Machine-learning estimates, not calculations

bixbyite In2O3 in Ia-3, S on O's site next to Zn on In's site
functional: ML-HSE06
remark: shallow levels aren't counted
energy of the +5/+3 transition below the conduction band bottom: 1.41 eV

hafnon, HfSiO4, strontium on the silicon site next to yttrium substituting for silicon
functional: surrogate HSE06
remark: shallow levels aren't counted
transition level below conduction band (+2/+1): 6.7 eV

zinc-blende SiGe, F_i interstitial beside a Be atom at an interstitial site, an ordered alloy
functional: ML-estimated HSE06
remark: shallow levels aren't counted
+1/-1 thermodynamic level below the CBM: 0.32 eV

zinc-blende GaSb in F-43m, Cd-on-Ga substitution and an empty Ga lattice site on neighbouring sites
functional: ML-estimated HSE06
remark: shallow levels aren't counted
transition level below conduction band (0/-1): 0.66 eV

tetragonal SrTiO₃ in No. 140, O interstitial complexed with a vanadium interstitial
functional: estimated DFT-HSE06
remark: shallow levels aren't counted
(+2/0) CTL below the CBM: 1.28 eV

β-Si3N4 in P63/m, nearest-neighbor pair of Sn at a Si site and substitutional B on the Si sublattice
functional: ML-estimated HSE06
remark: shallow levels aren't counted
-1/-3 transition level relative to the CBM (downward): 1.09 eV

Si2N2O in Cmc21, first-neighbour pair formed by substitutional Re on the Si site and the F_N substitutional defect
functional: ML-HSE06
remark: shallow levels aren't counted
+3/+2 level below the conduction band minimum: 5.51 eV

ZB GaAs, nearest-neighbour configuration of Ca at a site normally held by Ga and substitutional Mg on the Ga site
functional: ML-HSE06
remark: shallow levels aren't counted
charge transition level (-1/-2) below the conduction band minimum: 1.03 eV